Neural-network predictions for possibly hypothetical materials (not calculations).

Formula, Space group, Method, Result
RhV2C(11-20), "R3m, no. 160", ML-RPBE, Ead of H using RPBE -0.8 eV
V6Sb3Te6S8, "P-43m, no. 215", ML-HSE06, estimated band-gap energy 0.7 eV
WV7Sn3GdO28, "P4/nmm, no. 129", ML-r2SCAN, shear elastic modulus 35 GPa
Rb2TeI4, "I4/mmm, no. 139", ML-r2SCAN+rVV10, hole effective mass 5 m_0